Values estimated by a neural network for possibly hypothetical materials.

[ML-r²SCAN] Ga₆Mg₂Sb (Imm2): estimated electronic band gap = 0.0 eV
[ML-r²SCAN] AuPt₆IrSn₂Fe₆ (P6̄): estimated electronic band gap = 0.0 eV
[ML-r²SCAN+U] MoW₂Fe₂O₁₂ (P1̄): estimated electronic band gap = 2.9 eV
[ML-r²SCAN] SrO₂ZnSb (P2₁/m): estimated electronic band gap = 0.0 eV
[ML-r²SCAN+rVV10] C6Cl2F4 (P21/c): estimated electronic band gap = 3.6 eV
[ML-r²SCAN] Hf₃AlN₅ (Pmc2₁): estimated electronic band gap = 0.7 eV
[ML-r²SCAN] TlTc₂Hf₃ (P4/mmm): estimated electronic band gap = 0.0 eV
[ML-revTPSS] ThV3Ga3W (Imm2): estimated electronic band gap = 0.0 eV
[ML-r²SCAN+rVV10] Bi₂InLiCs (P2/m): estimated electronic band gap = 0.0 eV
[ML-r²SCAN] AcAs₂O₄Br (P4/mmm): estimated electronic band gap = 1.8 eV
[ML-r²SCAN] Np2CuRu2RhC (C2/m): estimated electronic band gap = 0.0 eV
[ML-r²SCAN] MgNi2Ge5 (Immm): estimated electronic band gap = 0.0 eV